Approximate values from a learned model for known or invented materials (not calculations):

With an ML model of a dielectric-dependent hybrid+SOC, we obtain for the β-Al$_{1.5}$In$_{0.25}$Ga$_{0.25}$O$_{3}$/β-Al$_{0.5}$In$_{0.25}$Ga$_{1.25}$O$_{3}$ heterojunction (substrate: β-Ga$_{2}$O$_{3}$(001)) (remark: this method failed a lab check) an E$_{c}$(β-Al$_{0.5}$In$_{0.25}$Ga$_{1.25}$O$_{3}$) - E$_{c}$(β-Al$_{1.5}$In$_{0.25}$Ga$_{0.25}$O$_{3}$) of -0.67 eV.